Machine-learning estimates, not calculations

Crystal; Method; Remark; Result
Ba2ZnSb2 (010)/ZnAl2S4 (100); estimated r2SCAN+rVV10; -; work per unit area to separate the interface into two free surfaces 0.8 J/m^2
PdSe2 (001)/ZnGa2Te4 (100); estimated r2SCAN+rVV10; -; work per unit area to separate the interface into two free surfaces 0.3 J/m^2
P6222 NbGe2(10-10) on I4/mcm W5Si3(110); estimated r2SCAN+rVV10; -; work per unit area to separate the interface into two free surfaces 3.5 J/m^2
Ir (001)/Co-ended CoSi (111) (FeSi structure); estimated r2SCAN+rVV10; this method has passed no lab check, and failed one on pairs that react; reversible work per unit area to separate the interface into two free surfaces 4.8 J/m^2
LaRh2 (100)/Pt2Si (100); estimated r2SCAN+rVV10; -; work per unit area to separate the interface into two free surfaces 3.1 J/m^2
Pm-3n Mo3Si(100) on Fm-3m NbN(100); estimated r2SCAN+rVV10; -; work per unit area to separate the interface into two free surfaces 3.1 J/m^2
LaSn3 (111)/PtSe2 (0001); estimated r2SCAN+rVV10; -; work per unit area to separate the interface into two free surfaces 0.8 J/m^2
ScGe2 (021)/NiSb (10-11); estimated r2SCAN+rVV10; -; work per unit area to separate the interface into two free surfaces 2.3 J/m^2
HoTl (111)/Ti (0001); estimated r2SCAN+rVV10; -; work per unit area to separate the interface into two free surfaces 2.8 J/m^2
AgAlTe2 (110)/GaSb (110); estimated r2SCAN+rVV10; -; work per unit area to separate the interface into two free surfaces 1 J/m^2
RbF (100)/Rb2O (111); estimated r2SCAN+rVV10; -; work per unit area to separate the interface into two free surfaces 0.3 J/m^2
Ru2B3 (10-12)/PbZrO3 (011); estimated r2SCAN+rVV10; this method failed a lab check: work of separation; work per unit area to separate the interface into two free surfaces 1.8 J/m^2